Machine-learning estimates, not calculations

{"formula": "I4/mmm Ba3In2O6(001) on P4/nmm PrOCl(001)", "xc": "ML-estimated r2SCAN+rVV10", "work of separation per unit area [J/m2]": 0.5}
{"formula": "film of fcc Ag(100) on cubic HfPdSn(110)", "xc": "ML-estimated r2SCAN+rVV10", "remark": "this method failed a lab check: work of separation", "work of separation per unit area [J/m2]": 2.35}
{"formula": "film of cubic Li3Sb(100) on tetragonal ZrO2(100)", "xc": "ML-estimated r2SCAN+rVV10", "work of separation per unit area [J/m2]": 1.37}
{"formula": "film of cuprite Cu2O(111) on orthorhombic AlGaN2(010) [wurtzite (10-10)]", "xc": "ML-estimated r2SCAN+rVV10", "work of separation per unit area [J/m2]": 2.29}
{"formula": "P-4m2 AlInP2(100) [zincblende (110)] on F-43m BP(110)", "xc": "ML-estimated r2SCAN+rVV10", "work of separation per unit area [J/m2]": 1.86}
{"formula": "film of rock-salt HgPo(110) on trigonal PtSe2(0001)", "xc": "ML-estimated r2SCAN+rVV10", "work of separation per unit area [J/m2]": 0.46}
{"formula": "film of A15 Nb3Au(100) on rhombohedral SrSn2As2(0001)", "xc": "ML-estimated r2SCAN+rVV10", "work of separation per unit area [J/m2]": 2.08}
{"formula": "film of body-centered tetragonal In(110) on delafossite CuCrO2(01-12)", "xc": "ML-estimated r2SCAN+rVV10", "remark": "this method failed a lab check: work of separation", "work of separation per unit area [J/m2]": 0.77}